Learned estimates of DFT results (not first-principles results):

IrMn8Mo3 (space group #156); ML-r²SCAN; R(633 nm): 60 %
Ru5As (space group P4/mmm); ML-r²SCAN; mean ε2 over 800–2500 nm (interband only, no Drude term): 74
BTe2H2C2S3 (space group #11); ML-HSE; predicted electronic band gap E_g with SOC included: 0.9 eV
SrNi2 (space group Fd-3m); ML-r²SCAN; elastic constant C12: 62 GPa